Properties predicted by machine learning for possibly hypothetical materials (not first-principles results)

formula; symmetry; case; theory; remark; result
orthorhombic WMnP (tungsten manganese phosphide); Pnma; -; ML-r2SCAN meta-GGA; -; bulk elastic modulus 232 GPa
C14H15NO3; P21; C and N on each other's sites, charge: 0; ML-r2SCAN meta-GGA; -; total energy change on exchanging the positions of two nearby atoms 0.85 eV
monoclinic In1 P2 S7 Tl1; C2; -; ML-r²SCAN+rVV10; -; bulk elastic modulus 24.0 GPa
a-SiTaOxNy (Si:Ta = 78:22, O:N = 88:12); -; -; ML-HSE06 hybrid DFT; a learned potential made the glass; estimated energy gap including band tails 3.88 eV
Co0.35Hf0.24Ga0.06B0.35 metallic glass; -; -; ML-r2SCAN meta-GGA; "a learned potential made the glass; the modulus is about 15% above a fully relaxed glass's"; modulus of elasticity 188 GPa
cubic antiperovskite Ca3SiO; -; vacancy-mediated O self-diffusion, ion charge: -2, path: the easiest; ML-r²SCAN on a learned potential's paths; -; diffusion barrier 3.86 eV
Hf3Si2/AlGaN2 (000-1); -; -; ML-r2SCAN meta-GGA; -; interfacial energy 0.10 J m-2
two-layer TaZrTe2; -; -; ML-r²SCAN+rVV10; this method failed a lab check; ideal work of separation 0.459 J m-2
orthorhombic Ca2MgSb2 (calcium magnesium antimonide); Cmc21; Sb_i; ML-r²SCAN+rVV10 with HSE06 band edges; further charges may be stable; (0/-) level relative to the valence band maximum 0.64 eV
chalcopyrite BeGeN2; -; Li_Be; ML-HSE06 hybrid DFT; further charges may be stable; (0/-) level relative to the valence band maximum 0.53 eV
rhombohedral In2AlVO6 (indium aluminum vanadium oxide); R3; -; ML-r²SCAN+U; -; electron band mass 0.40 m_e
cubic intermetallic SrPd4In (100) surface; F-43m; -; an ML model of the study of adsorption in HSE06 (starting from r²SCAN's structures); -; E_ads of CO (HSE06) -1.62 eV
tetragonal TlLiCd2Te4 (thallium lithium cadmium telluride); I-4; V_Tl⁰, at the Tl-rich extreme; ML-r2SCAN meta-GGA; -; defect formation energy 2.66 eV
Pnma SrHfO3(001) on P63/mmc CaIn2P2(10-10); -; -; ML-r²SCAN+rVV10 with HSE06 band edges; -; valence band offset E_v(SrHfO3) − E_v(CaIn2P2) -4.47 eV
Nb3VIn3O12; C2/c; -; ML-r2SCAN meta-GGA; without LO-TO splitting; highest phonon wavenumber at q = 0 (without LO–TO splitting) 831 cm^-1
cubic cobalt; Fm-3m; dilute limit of Ca doping; ML-r2SCAN meta-GGA; -; enthalpy of dissolution of the solute from its elemental form 2.80 eV
Np4CuSe2S; P2/m; -; ML-r2SCAN meta-GGA; -; bulk elastic modulus 70 GPa
film of amorphous Zr0.9Zn0.1O1.9 on 4H-SiC; -; -; ML-r²SCAN with hybrid band edges; "a learned potential made the glass; this method failed a lab check"; CBO (barrier for electrons) 0.33 eV
tetragonal Li4HfTe4 (lithium hafnium telluride); I-42m; -; ML-r²SCAN+rVV10; -; electron band mass 1.36 m_e
triclinic C14H38N8NiO12; P-1; -; ML-HSE06 hybrid DFT; -; estimated bandgap energy 4.19 eV
P63/mmc Mg(10-10) on I41/a BaAu2O4(110); -; -; ML-r²SCAN+rVV10; this method failed a lab check; work of separation W_sep 4.62 J m-2
ZrHfPd2Pt2; I-42d; -; ML-HSE06 hybrid DFT; -; estimated bandgap energy 0.00 eV
a-SiZrOxNy (Si:Zr = 76:24, O:N = 29:71); -; -; ML-r²SCAN+rVV10; a learned potential made the glass; density 3.62 g/cm3
ScRe2/AlGaN2 (10-10); -; -; ML-r²SCAN with HSE06 band edges; this method failed a lab check; n-SBH 1.84 eV